Calculated results with some random noise added

When Ca on Hf's site next to a vacancy of O in monoclinic HfO2 (space group P21/c) is calculated with approximate hybrid DFT (HSE06), the (2-/1-) level relative to the valence band maximum is 4.46 eV.